Predictions of a model fitted to DFT for materials that may not exist (not calculations).

Compound  Space group  Method  Absorption cross section per unit volume of a small sphere in water from 400 to 700 nm [μm²/μm³]
orthorhombic La3 Si1 Sn1  Cmmm  ML-r2SCAN meta-GGA  16.2
monoclinic Ge1 La2 Pt6  C2/m  ML-r2SCAN meta-GGA  14.8
tetragonal Ca1 Mg1 Sn4 Y2  I-42m  ML-r2SCAN meta-GGA  13.5
monoclinic Au4 Hf1 Mn1  C2/m  ML-r2SCAN meta-GGA  13.6
LuGa4P2  P-43m  ML-r2SCAN meta-GGA  11.5
Ti2PdP  R-3m  ML-r2SCAN meta-GGA  15.1
hexagonal Eu1 Ga1 Hg1  P63mc  ML-r2SCAN meta-GGA  13.3
orthorhombic Rh2 Sb1 Si1  Pmn21  ML-r2SCAN meta-GGA  10.3
rhombohedral Ag1 Au1 Mg4 Pd2  R-3m  ML-r2SCAN meta-GGA  24.5
tetragonal Ir1 La2 Ni3 Si4  P4mm  ML-r2SCAN meta-GGA  19.2
Fe4Sb  Pmn21  ML-r²SCAN+rVV10  15.5
orthorhombic Co4 Ge3 Rh1  Pmmm  ML-r2SCAN meta-GGA  14.3
orthorhombic Pt1 Rh1 Te2  Amm2  ML-r2SCAN meta-GGA  17.0
monoclinic Cu5 Pt5 Ti2  C2/m  ML-r2SCAN meta-GGA  9.6
monoclinic Cu1 La1 N2 Zr1  P21/m  ML-r2SCAN meta-GGA  16.3
orthorhombic Ir2 Ni1 Sn1  Pmmn  ML-r2SCAN meta-GGA  14.5
orthorhombic C4 Ta1 Ti3  Cmmm  ML-r2SCAN meta-GGA  9.8
tetragonal Al2 Ba1 Mg1 Pt1  P4/mmm  ML-r2SCAN meta-GGA  12.0
hexagonal Ca1 Nb6 Tm6  P6/mmm  ML-r2SCAN meta-GGA  15.0
trigonal Co4 Fe2 Hf1 Ni9 Zr1  P-3m1  ML-r2SCAN meta-GGA  12.1
tetragonal In5 Mn1 Pd4  P4/mmm  ML-r2SCAN meta-GGA  22.7
rhombohedral Mg1 Sc1 Zr1  R-3m  ML-r2SCAN meta-GGA  16.8
rhombohedral S1 Se10 Ta4 Y2  R-3m  ML-r²SCAN+rVV10  14.2
tetragonal Ca3 La6 Pd4 Si6  P-4m2  ML-r2SCAN meta-GGA  16.7